At the ML-r²SCAN level, cubic Zr6PtBi (No. 200) shows an rms electron group velocity at E_F of 2.86 ×10⁵ m/s.
At the ML-r²SCAN level, hexagonal Ta5TiNb3Sb5 (No. 191) shows an interband ε_2 at 1 eV of 39.4.